Rough figures, taken from calculations and perturbed at random

When Be on B's site next to Mg on B's site in hexagonal BN is calculated with approximate HSE06 (remark: the host may rearrange around Be_B–Mg_B(+1)), the pair binding energy at total charge +1 is 0.41 eV.
When a Ga_i interstitial beside P on the N site in wurtzite GaN (P63mc) is calculated with approximate HSE06, the binding energy with pair and constituents neutral is 0.53 eV.
We ran approximate HSE06 on one H atom in an interstitial position in the first coordination shell of interstitial F in monoclinic ZrO2 (P21/c) (remark: F_i–H_i can rearrange into a lower defect; the host may rearrange around F_i(0); F_i can rearrange into a lower defect) and found that its charge-neutral pair binding energy is 4.64 eV.
When the Ca_Hf-La_Hf complex in monoclinic HfO2 is calculated with approximate HSE06, the pair binding energy for a Fermi level at mid-gap is -0.35 eV.
We ran approximate HSE06 on a nearest-neighbor pair of Li in place of one Ga atom and Hf in place of one Ga atom in monoclinic Ga2O3 and found that its reaction energy gain for Hf_Ga(+1) + Li_Ga(+1) → Hf_Ga–Li_Ga(+2) is -0.15 eV.
We ran approximate HSE06 on the nearest-neighbour pair of a vacancy left by a missing W atom and the W monovacancy in bulk 2H-WS2 (remark: v_W–v_W(-3) may not be converged) and found that its reaction energy gain for v_W(-2) + v_W(-1) → v_W–v_W(-3) is 1.43 eV.
We ran approximate HSE06 on substitutional F on the O site directly beside a vacant Al site in θ-Al2O3 (remark: v_Al(-3) may not be converged) and found that its binding energy (positive if they attract) (Fermi level at the conduction band's bottom) is 2.2 eV.
We ran approximate HSE06 on one C atom in place of a host Si atom adjacent to an interstitial Ni atom in diamond cubic Si (Fd-3m) and found that its binding energy for C_Si(0) + Ni_i(0) → C_Si–Ni_i(0) is 0.38 eV.